Output of a DFT surrogate for known or invented materials (not simulated directly)

ML-r²SCAN run on Ba4La3Mg11Zn3 [#8] finished: volume per atom = 30.9 Å³ per atom
ML-r²SCAN run on BaPd2O3 [#65] finished: F_vib(298 K) = 15 meV per atom